Surrogate-model predictions

Compound	Symmetry	Case	Method	Remark	Result
zinc-blende GaP	F-43m	Sn_Ga-Zn_Ga complex	ML-estimated HSE06	-	binding energy of the 0 complex 0.36 eV
SiC	P63mc	molybdenum migration by the vacancy mechanism, 4H, on C's site, paired with a vacancy of C, charge -2	surrogate r2SCAN	-	migration enthalpy 4.17 eV
α-quartz SiO2	P3221	V_O-Li_i complex	surrogate HSE06	-	E_B (neutral) 1.42 eV
θ-Al2O3	-	nearest-neighbour configuration of the Li_Al substitutional defect and Co at an interstitial site	ML-estimated HSE06	-	binding energy (positive if they attract) (Li_Al(-1) + Co_i(+2) → Li_Al–Co_i(+1)) 2.3 eV
rutile TiO2	-	1NN complex of substitutional Mg on the Ti site with Sn on the Ti sublattice	surrogate HSE06	shallow levels aren't counted	ε(0/-2) referenced to the valence band edge 0.47 eV
bixbyite Y2O3	-	nearest-neighbor pair of a germanium atom occupying an yttrium site and cadmium at an yttrium site	estimated HSE06	-	binding energy (attraction positive) for Cd_Y(-1) + Ge_Y(-2) → Cd_Y–Ge_Y(-3) -0.15 eV
monoclinic HfO2	P21/c	single Sc atom replacing Hf immediately neighbouring the N-on-O substitution	ML-estimated HSE06	shallow levels aren't counted	thermodynamic charge transition level (+3/+2) from the valence band 1.5 eV
CuAu-type InGaAs2	-	Mn_i interstitial beside Y in place of one Ga atom, an ordered alloy	surrogate HSE06	-	Fermi-level-dependent binding energy at the conduction band's bottom 0.19 eV
InGaZnO4	P2/m	1NN complex of the N interstitial with Be occupying one Ga site, an ordered alloy	estimated HSE06	-	binding energy for Be_Ga(0) + N_i(+2) → Be_Ga–N_i(+2) 1.94 eV
zinc-blende SiGe	F-43m	substitutional P on the Si site in the first coordination shell of one Ni atom in an interstitial position, an ordered alloy	estimated HSE06	shallow levels aren't counted	ε(+1/0) above the valence band maximum 1.01 eV
wurtzite GaN	P63mc	Mg_Ga substitutional defect and one Co atom in an interstitial position on neighbouring sites	ML-estimated HSE06	-	binding energy (positive if they attract) (Mg_Ga(0) + Co_i(+2) → Mg_Ga–Co_i(+2)) 1.65 eV
silicon	-	nearest-neighbour pair of a single Mg atom replacing Si and a single Ni interstitial	surrogate HSE06	-	charge-conserving binding energy for Mg_Si(-1) + Ni_i(0) → Mg_Si–Ni_i(-1) 0.87 eV